Estimated by a model fitted to DFT

estimated HSE06 gives Hf hopping via vacancies in GaP (space group F-43m) (zinc-blende, on Ga's site, paired with a vacancy of Ga, charge -2) a diffusion barrier of 2.17 eV.

ML-estimated HSE06 predicts that the Cd_Hf-N_i complex in monoclinic HfO2 (remark: shallow levels aren't counted) has a transition level above valence band (+1/0) of 1.57 eV.

ML-predicted HSE06 gives the Cl_O-Hf_Zr complex in monoclinic ZrO2 (remark: shallow levels aren't counted) a (+3/+1) level measured from the valence band maximum of 0.53 eV.

surrogate r2SCAN predicts that Be atom at an interstitial site carrying total charge 0 in SiO2 (space group P3221) (α-quartz) has a hopping barrier for long-range diffusion of 1.53 eV.

ML-predicted HSE06 predicts that P on C's site next to a vacancy of Si in 4H-SiC has a binding energy (positive if they attract) (Fermi level at the conduction band's bottom) of 3.77 eV.

surrogate HSE06 predicts that S on O's site next to interstitial F in β-Ga2O3 (space group C2/m) has a neutral complex dissociation energy of 0.83 eV.

ML-predicted r2SCAN gives the Nb_Ga–V_Ga complex in the -1 charge state in wurtzite GaN a migration barrier of 2.57 eV.

estimated HSE06 predicts that Ag on Si's site next to interstitial F in silicon has a reaction energy gain for Ag_Si(-1) + F_i(+1) → Ag_Si–F_i(0) of 1.11 eV.